Estimates from a network trained on simulations for possibly hypothetical materials.

Within ML-r2SCAN+rVV10, P-6m2 TaN(10-11) on I41/a BaWO4(001) (remark: this method failed a lab check) is found to have a work per unit area to separate the interface into two free surfaces of 2.34 J m⁻².

Sr₂Ir₅Mg₁₂ (R-3m, no. 166) was studied in ML-r2SCAN, where its shear modulus μ equals 33.8 GPa.

Within ML-HSE06 + spin-orbit coupling, Al0.0625Ga0.9375As0.375P0.625/In0.3125Al0.375Ga0.3125As0.8125P0.1875 on GaAs(001) (remark: this method failed a lab check) is found to have a conduction band offset Ec(In₀.₃₁₂₅Al₀.₃₇₅Ga₀.₃₁₂₅As₀.₈₁₂₅P₀.₁₈₇₅) − Ec(Al₀.₀₆₂₅Ga₀.₉₃₇₅As₀.₃₇₅P₀.₆₂₅) of -0.04 eV.

Within ML-r2SCAN+U, TaTiBiWO₈ (Cmc2₁, no. 36) is found to have a hole mass of 3.5 m₀.

the (11-21) Pd₂Ta surface (P-62m, no. 189) was studied in ML-RPBE, where its DFT (RPBE) adsorption energy for H* equals -0.46 eV.

Within ML-r2SCAN, a CdNb/a-Al₂O₃ stack (remark: a learned potential made the glass; this method failed a lab check) is found to have an effective workfunction Φ_eff of 3.85 eV.

amorphous Si₂₀As₂₂S₅₈ was studied in an ML model of a learned potential, where its dens. equals 2.23 g/cm³.

Within ML-r2SCAN+rVV10, RbDySe2 (R-3m) is found to have a conduction-band effective mass of 0.50 m₀.